Estimates, from a fitted model

compound | ML-estimated bulk modulus [GPa]
SrGe3Ir 90
ScC0.8645N0.0455 150
Tm0.94Er0.06H3 90
Sr2S3 48
LiFe0.995Bi0.005SiO4 110
CrTb3Sb5 74
YPPt2S8 38
SiRh2 230